| crystal | theory | remark | hole barrier from the first layer into the second [eV] |
|---|---|---|---|
| GaSb0.6875As0.3125/GaAs heterojunction (substrate: GaAs(001)) | ML-HSE06 + spin-orbit coupling | this method failed a lab check | 0.87 |
| In0.25Al0.75As0.6875P0.3125/InP0.5As0.5 heterojunction (substrate: InP(001)) | ML-HSE06 + spin-orbit coupling | this method failed a lab check | -0.23 |
| ZnSe/Al0.375In0.625P heterojunction (substrate: GaAs(001)) | ML-HSE06 + spin-orbit coupling | this method failed a lab check | -0.29 |
| InAs/AlSb0.625P0.375 heterojunction (substrate: Zn0.25Cd0.75Se(001)) | ML-HSE06 + spin-orbit coupling | this method failed a lab check | 0.04 |
| In0.375Al0.125Ga0.5As0.9375Sb0.0625/In0.125Al0.75Ga0.125As0.1875Sb0.8125 heterojunction (substrate: GaAs(001)) | ML-HSE06 + spin-orbit coupling | this method failed a lab check | -0.53 |
| In0.125Ga0.875P/Al0.25Ga0.75As0.125P0.875 on InP(110) | ML-HSE06 + spin-orbit coupling | this method failed a lab check | 0.05 |
| In0.0625Ga0.9375As0.5625Sb0.4375/AlSb0.6875As0.3125 heterojunction (substrate: GaSb(001)) | ML-HSE06 + spin-orbit coupling | this method failed a lab check | 0.41 |
| Al0.875In0.125Sb/In0.25Al0.375Ga0.375Sb heterojunction (substrate: GaSb(001)) | ML-HSE06 + spin-orbit coupling | this method failed a lab check | -0.26 |
| In0.3125Al0.6875As0.3125P0.375Sb0.3125/MgSe0.3125S0.6875 heterojunction (substrate: InP(110)) | ML-HSE06 + spin-orbit coupling | this method failed a lab check | 2.13 |
| Mg0.375Cd0.625Te/Cd0.1875Zn0.8125Te heterojunction (substrate: CdTe(001)) | ML-HSE06 + spin-orbit coupling | this method failed a lab check | -0.43 |
| Ga0.5625Al0.4375N/In0.875Al0.125N heterojunction (substrate: AlN(0001)) | ML-HSE06 + spin-orbit coupling | this method failed a lab check | -1.10 |
| Cd0.0625Zn0.9375Te/MgSe0.5625S0.4375 heterojunction (substrate: Zn0.375Cd0.625Se(001)) | ML-HSE06 + spin-orbit coupling | this method failed a lab check | 2.04 |
| GaSb0.4375As0.5625/Al0.0625Ga0.9375As0.75P0.25 heterojunction (substrate: GaAs(001)) | ML-HSE06 + spin-orbit coupling | this method failed a lab check | 0.71 |
| In0.1875Ga0.8125P0.8125Sb0.1875/AlAs0.75P0.25 on GaAs(001) | ML-HSE06 + spin-orbit coupling | this method failed a lab check | 0.62 |
| Cd0.6875Zn0.3125Se/MgSe0.5625S0.4375 heterojunction (substrate: AlAs(001)) | ML-HSE06 + spin-orbit coupling | this method failed a lab check | 1.13 |
| Ga0.75Al0.25P/Al0.75In0.25P heterojunction (substrate: InAs(001)) | ML-HSE06 + spin-orbit coupling | this method failed a lab check | 0.37 |